Estimated by a model fitted to DFT

Compound & Functional & Remark & Work of separation [J/m2] \\
\hline
SiC (110) (zinc blende structure)/Sn (100) interface & ML-predicted r²SCAN+rVV10 & this method failed its lab check & 1.83 \\
Mo$_2$C (111) (Pbcn) deposited on Nb$_3$Al$_2$C (100) (P4$_1$32) & ML-predicted r²SCAN+rVV10 & - & 5.06 \\
TbZn (100) (Pm$\bar{3}$m) deposited on Pt (111) (Fm$\bar{3}$m) & ML-predicted r²SCAN+rVV10 & - & 4.98 \\
YGa$_2$ (11$\bar{2}$0) (P6/mmm) deposited on YNi$_2$ (110) (Fd$\bar{3}$m) & ML-predicted r²SCAN+rVV10 & - & 3.03 \\